Rough figures, taken from calculations and perturbed at random.

At the approximate DFT-r2SCAN level, the segregation energy at the most favourable site for the Cl impurity in Pt at T = 450 K is -1.3 eV.
The metastable (2+/+) defect level above the top of the valence band for the Va_Te-Ga_Cd associate in sphalerite-type CdTe, according to approximate DFT-r2SCAN, is 0.19 eV.
The pairing energy (positive if bound) for Fermi level in the middle of the gap obtained with approximate DFT-HSE06 for In on Zn's site next to Si on Zn's site in wurtzite ZnO (P63mc) is about -0.93 eV.
Next is P migration by the interstitial mechanism in CdTe (F-43m, zinc-blende, charge -1) (remark: In r2SCAN, at the highest saddle, a mostly filled level lies 0.28 eV above the host's conduction edge, so with that method's gap the defect may not hold this charge there), where approximate DFT-HSE06 puts the migration barrier for 3D percolation at 0.73 eV.
This section concerns niobium-vacancy-assisted migration of niobium-site molybdenum in bcc Nb, whose monovacancy formation energy in approximate DFT-r2SCAN is about 2.74 eV.
For the W_sep for rhombohedral Bi2Se3(0001)/cubic GeTe(111), the approximate r²SCAN+rVV10 value is about 0.40 J/m2.
Going by approximate DFT-HSE06, the metastable (0/−) defect level above the top of the valence band for the Va_Ga-Zr_Ga associate in β-Ga2O3 (remark: Zr_Ga–v_Ga can rearrange into a lower defect) should be about 1.88 eV.
Checked the approximate DFT-HSE06 pairing energy (positive if bound) for (In_Zn-Va_Zn)^{0} from In_Zn^{+} + Va_Zn^{-} for In on Zn's site next to a vacancy of Zn in zinc-blende ZnSe (F-43m) and got 0.80 eV.
The valence band discontinuity ΔE_v (positive if higher in PdSe2) obtained with approximate r²SCAN+rVV10 with HSE06 band edges for a PtSeTe/PdSe2 van der Waals heterostructure (remark: this method failed a lab check: barrier for holes) is -1.1 eV.
We consider Cr migration by the vacancy mechanism in Cu (Fm-3m, fcc, on Cu's site, paired with a vacancy of Cu), for which the approximate DFT-r2SCAN dopant–vacancy binding energy (positive for a bound pair) is 0.11 eV.
Result for the copper interstitial at the interface between In0.5Al0.5P and the In0.5Ga0.5P(001) substrate (1.55×10¹⁴ atoms/cm²), approximate DFT-r2SCAN level, segregation energy E_seg from the In0.5Al0.5P interior: about 0.04 eV.
With approximate DFT-r2SCAN, the (2+/+) defect level above the top of the valence band for the N_O-Mo_In associate in bixbyite In2O3 (Ia-3, No. 206) is about 1.30 eV.
Question: For an InOCl/SnO van der Waals heterostructure (remark: this method failed a lab check: barrier for holes), what is the valence band discontinuity ΔE_v (positive if higher in SnO) in approximate r²SCAN+rVV10 with HSE06 band edges? Answer: 2.57 eV.
We consider the Si-on-Si0.75Ge0.25(001) heterojunction with S incorporated on an interfacial Ge or Si lattice site (1.66×10¹⁴ atoms/cm²) (remark: the alloy is an ordered stand-in), for which the approximate DFT-r2SCAN relative energy E_rel on an interior Si lattice site (main interface site taken as zero) is 0.08 eV.
